These calculated values have been blurred a little, so none is exact

crystal & space group & case & method & remark & result \\
\hline
4H-SiC & P6$_{3}$mc, hexagonal & Si-on-C antisite defect (Si$_\text{C}$) & approximate HSE06 & - & transition level above valence band (+1/0) 0.18 eV \\
hexagonal La$_{2}$O$_{3}$ & - & O-site N adjacent to La-site Zr (N$_\text{O}$–Zr$_\text{La}$) & approximate HSE06 & the host may rearrange around N_O–Zr_La(+6); N_O–Zr_La(+6) may not be converged; the host may rearrange around N_O–Zr_La(+5); N_O–Zr_La(+5) may not be converged & transition level above valence band (+6/+5) 1.08 eV \\
HfO2 & Pca21 & O vacancy & approximate HSE06 & - & transition level above valence band (0/-1) 5.33 eV \\
monoclinic ZrO$_{2}$ & - & O-site F adjacent to Zr-site Sc (F$_\text{O}$–Sc$_\text{Zr}$) & approximate HSE06 & - & transition level above valence band (+1/0) -0.09 eV \\